Task: estimate the ML-r2SCAN with HSE06's shift result for amorphous Al59Si24Sc17 oxide (remark: a learned potential made the glass; this method failed a lab check).
Answer: estimated Tauc gap 6.09 eV

Q: What does ML-r2SCAN with HSE06's shift give for amorphous Ta₀.₅₅Hf₀.₂₇Ti₀.₁₈O₂.₂₇ (remark: a learned potential made the glass; this method failed a lab check)?
A: The estimated Tauc gap is 4.45 eV.

Task: estimate the ML-r2SCAN with HSE06's shift result for amorphous Se₀.₄₃Te₀.₄In₀.₁₇ (remark: a learned potential made the glass; this method failed a lab check).
Answer: estimated Tauc gap 0.77 eV

Q: What does ML-r2SCAN with HSE06's shift give for amorphous Te74Mg26 oxide (remark: a learned potential made the glass; this method failed a lab check)?
A: The estimated Tauc gap is 3.73 eV.

Task: estimate the ML-r2SCAN with HSE06's shift result for amorphous P24Se34S42 (remark: a learned potential made the glass; this method failed a lab check).
Answer: estimated Tauc gap 2.06 eV

Task: estimate the ML-r2SCAN with HSE06's shift result for amorphous Se₀.₄₉S₀.₂₇Ge₀.₂₄ (remark: a learned potential made the glass; this method failed a lab check).
Answer: estimated Tauc gap 1.94 eV

Task: estimate the ML-r2SCAN with HSE06's shift result for amorphous Te₀.₈As₀.₁₂In₀.₀₈ (remark: a learned potential made the glass; this method failed a lab check).
Answer: estimated Tauc gap 0.62 eV

Task: estimate the ML-r2SCAN with HSE06's shift result for amorphous Si₀.₈₇In₀.₁₃Ox (remark: a learned potential made the glass; this method failed a lab check).
Answer: estimated Tauc gap 5.16 eV

Q: What does ML-r2SCAN with HSE06's shift give for amorphous Sb₀.₅₁Si₀.₃₅As₀.₁₄ (remark: a learned potential made the glass; this method failed a lab check)?
A: The estimated Tauc gap is 0.41 eV.

Task: estimate the ML-r2SCAN with HSE06's shift result for amorphous Mg₀.₆₂La₀.₃₈O₁.₁₉ (remark: a learned potential made the glass; this method failed a lab check).
Answer: estimated Tauc gap 4.96 eV

Q: What does ML-r2SCAN with HSE06's shift give for amorphous Pd43Te41Ga16 oxynitride with 19% N (remark: a learned potential made the glass; this method failed a lab check)?
A: The estimated Tauc gap is 2.99 eV.

Q: What does ML-r2SCAN with HSE06's shift give for amorphous Te₀.₄₂Ge₀.₃₃S₀.₂₅ (remark: a learned potential made the glass; this method failed a lab check)?
A: The estimated Tauc gap is 0.73 eV.